CH6NSnO3 is known to have a room-temperature ML-estimated electron affinity of 2.3 eV.